Surrogate-model predictions

According to ML-HSE06 hybrid DFT, a defect pair of Li at the Sn position and La at the Sn position (LiSn–LaSn) in rutile tin(IV) oxide has an E_bind (neutral defects, energy released on pairing) of 2.24 eV.